Estimates, from a fitted model

# ML-estimated high-frequency relative permittivity; ML-estimated Vickers hardness [GPa]; ML-estimated band gap [eV]; ML-estimated volume modulus [GPa]
Pb3CoNb2O9 (lead cobalt niobium oxide) = 6.0 5.3 2.26 115
AsZn2Bi0.9Dy0.1O6 = 3.9 4.45 3.10 82
P4/nmm FeSe0.92S0.08 = 10 1.92 0.75 32.5
P2/c VNaP2S6 = 5.3 2.14 1.47 23.0
Al0.56In0.03Ga0.41N0.3As0.7 = 8 7.0 1.63 97
Ca2Zn2Fe12S22 = 11 3.26 0.47 73
Ca3Zn6InP7 (calcium zinc indium phosphide) = 10 5.2 1.51 67
I2O11Ru8 = 11 10.4 0.63 171